Approximate values: calculated results with some random noise added.

We consider P for Si in plane 1 (site 4, with 1 Ni and 4 Si as neighbours) at a contact of amorphous Ni0.50Si0.50 on Si, sample 3, for which the approximate HSE06 + spin-orbit coupling shift of the electron barrier is about -0.46 eV.
The short answer is that the approximate HSE06 (Ansatz, unrelaxed, k points: 2) shift of the electron barrier for the B-for-Si substitution at plane 1, site 1 (4-fold coordinated by Si) in a-Ni0.50Si0.50-on-Si contact sample 3 is about 0.45 eV.
If you need the shift of the electron barrier for sulfur replacing silicon at site 2 (surrounded by 2 Ti and 3 Si) in atomic plane 2 of sample 14 of an amorphous Ti0.50Si0.50 contact on silicon, approximate HSE06 + spin-orbit coupling gives about 0.52 eV.
Using approximate HSE06 + spin-orbit coupling, we find that the shift of the electron barrier for C for Si in plane 4 (site 1, with 4 Si as neighbours) at a contact of amorphous Ti0.50Si0.50 on Si, wide sample 5 is about -0.1 eV.
With exchange and correlation described by approximate r2SCAN (VASP, relaxed, k points: 4), the shift of the electron barrier for Al for Ge in plane 2 (site 4, with 1 Ti, 3 Ge and 1 Si as neighbours) at a contact of amorphous Ti0.33(Si,Ge)0.67 on Si0.5Ge0.5, sample 4 is 0.2 eV.
The approximate r2SCAN (VASP, unrelaxed, k points: 4) shift of the electron barrier for B for Ge in plane 4 (site 3, with 3 Ge and 1 Si as neighbours) at a contact of amorphous Ti0.50(Si,Ge)0.50 on Si0.5Ge0.5, sample 3 is about 0.54 eV.
The approximate HSE06 (VASP, unrelaxed, k points: 2) number for the shift of the electron barrier of arsenic replacing silicon at site 2 (surrounded by 2 Mo and 3 Si) in atomic plane 1 of sample 1 of an amorphous Mo0.33Si0.67 contact on silicon is 0.0 eV.
Approximate r2SCAN (VASP, relaxed) | the Ga-for-Si substitution at plane 5, site 3 (4-fold coordinated by Si) in a-Ti0.50Si0.50-on-Si contact sample 8 | shift of the electron barrier | about 1.10 eV
Here the shift of the electron barrier for the B-for-Si substitution at plane 2, site 2 (4-fold coordinated by Si) in a-Ni0.50Si0.50-on-Si contact sample 3 is given by approximate HSE06 (Ansatz, unrelaxed, k points: 2) as about 0.33 eV.
